Estimated by a model fitted to DFT

Compound; Theory; W_sep [J/m^2]
Fm-3m HoS(100) on top of P63/mmc Zn(0001); surrogate r2SCAN+rVV10; 1.2